Estimated by a model fitted to DFT

ML-predicted r2SCAN+rVV10 predicts that BaMg2Bi2(0001) [P-3m1] covered by Mg(0001) [P63/mmc] (remark: this method failed a lab check: work of separation) has a work of separation of 0.74 J/m².
ML-predicted r2SCAN+rVV10 predicts that InP(100) [F-43m] covered by NiAl(110) [Pm-3m] (remark: this method failed a lab check: work of separation) has a work of separation of 2.17 J/m².
ML-predicted r2SCAN+rVV10 gives LaRu2(110) [Fd-3m] covered by YSi2(10-11) [P6/mmm] a work of separation of 3.52 J/m².
ML-predicted r2SCAN+rVV10 predicts that Cmcm BaPdS2(010) on P63/mmc InGaO3(0001) has a work of separation of 0.79 J/m².
ML-predicted r2SCAN+rVV10 gives Ba2ZnN2(101) [I4/mmm] covered by Sb2TeSe2(0001) [R3m] a work of separation of 0.45 J/m².
ML-predicted r2SCAN+rVV10 gives TaN(11-20) [P-62m] covered by YSe(100) [Fm-3m] a work of separation of 2.43 J/m².
ML-predicted r2SCAN+rVV10 gives P6222 NbGe2(0001) on P212121 ZnO2H2(010) (remark: this method failed a lab check: work of separation) a work of separation of 1.57 J/m².
ML-predicted r2SCAN+rVV10 predicts that ScVO4(110) [I41/amd] covered by V3Ge(100) [Pm-3n] (remark: this method failed a lab check: work of separation) has a work of separation of 2.35 J/m².